Ca<sub>2</sub>ZnGa<sub>3</sub> (Fmmm, orthorhombic)
functional: ML-PBEsol + SOC
phonon-limited resistivity at 300 K: 25.5 μΩ cm

La<sub>5</sub>Mg<sub>4</sub>Sn (P4/mmm, tetragonal)
functional: ML-r²SCAN
phonon-limited resistivity at 300 K: 85 μΩ cm

Sr<sub>6</sub>CaZn<sub>6</sub>Ni (Pmmn, orthorhombic)
functional: ML-r²SCAN
phonon-limited resistivity at 300 K: 52 μΩ cm

Sr<sub>3</sub>Pd<sub>5</sub> (Cmcm, orthorhombic)
functional: ML-r²SCAN
phonon-limited resistivity at 300 K: 21.7 μΩ cm

CdAuAs (F-43m, cubic)
functional: ML-r²SCAN
phonon-limited resistivity at 300 K: 43.9 μΩ cm

Ba3Ir4Ge4 (I-43m)
functional: ML-PBEsol + SOC
phonon-limited resistivity at 300 K: 121 μΩ cm

La<sub>2</sub>Cu<sub>9</sub>Au (Immm, orthorhombic)
functional: ML-r²SCAN
phonon-limited resistivity at 300 K: 29.1 μΩ cm

full-Heusler Co<sub>2</sub>HfSi
functional: ML-PBEsol + SOC
phonon-limited resistivity at 300 K: 37.3 μΩ cm

CsTi<sub>3</sub>Mo<sub>2</sub>N<sub>7</sub> (Fd-3m, cubic)
functional: ML-r²SCAN
phonon-limited resistivity at 300 K: 125 μΩ cm

Ca<sub>3</sub>LaMg<sub>4</sub> (P4/mmm, tetragonal)
functional: ML-PBEsol + SOC
phonon-limited resistivity at 300 K: 31.1 μΩ cm

SrMgIn<sub>3</sub> (I-4m2, tetragonal)
functional: ML-GGA-PBEsol
phonon-limited resistivity at 300 K: 18.0 μΩ cm

PrAg5Hg2 (Immm)
functional: ML-r²SCAN
phonon-limited resistivity at 300 K: 18.0 μΩ cm